{"formula": "Ca4Si2O7F2", "sg": "P21/c", "case": "interstitial H, in the growth that favours it most", "xc": "ML-r2SCAN with HSE06 band edges", "remark": "further charges may be stable", "E_form at the VBM (q = -1) [eV]": 6.21}
{"formula": "LaSiP3", "sg": "P2_1/c, monoclinic", "case": "N-for-P substitution, in the growth environment that most promotes this defect", "xc": "ML-r2SCAN with HSE06 band edges", "remark": "further charges may be stable", "E_form at the VBM (q = -1) [eV]": 3.20}
{"formula": "Zr2SeS3", "sg": "C2/m, monoclinic", "case": "N-for-S substitution, in the growth environment that most promotes this defect", "xc": "ML-r2SCAN+rVV10 with HSE06 band edges", "remark": "further charges may be stable", "E_form at the VBM (q = -1) [eV]": 1.72}
{"formula": "Sr3BiN", "sg": "Pm-3m", "case": "O on Bi's site, in the growth that favours it most", "xc": "ML-r2SCAN+rVV10 with HSE06 band edges", "remark": "further charges may be stable", "E_form at the VBM (q = -1) [eV]": 3.56}
{"formula": "ScSbS3", "sg": "I-4, tetragonal", "case": "Sb-on-S antisite defect, in the growth environment that most promotes this defect", "xc": "ML-r2SCAN+rVV10 with HSE06 band edges", "remark": "further charges may be stable", "E_form at the VBM (q = -1) [eV]": 2.44}
{"formula": "lithium antimony hexafluoride", "sg": "R-3, rhombohedral", "case": "O-for-F substitution, in the growth environment that most promotes this defect", "xc": "ML-r2SCAN with HSE06 band edges", "remark": "further charges may be stable", "E_form at the VBM (q = -1) [eV]": 7.19}
{"formula": "PbS2", "sg": "P21/c", "case": "interstitial S, in the growth that favours it most", "xc": "ML-r2SCAN+rVV10 with HSE06 band edges", "remark": "further charges may be stable", "E_form at the VBM (q = -1) [eV]": 1.96}
{"formula": "AgC2AlS4", "sg": "I-42m", "case": "Ag vacancy, in the growth that favours it most", "xc": "ML-r2SCAN with HSE06 band edges", "remark": "further charges may be stable", "E_form at the VBM (q = -1) [eV]": 1.36}